Surrogate-model predictions for materials that may not exist (not simulated directly):

[ML-r²SCAN+rVV10] triclinic BiLiNa2O4 (#2): average electron effective mass = 0.5 m0
[ML-r²SCAN+U] monoclinic FeSrO2Cl (#12): average electron effective mass = 36 m0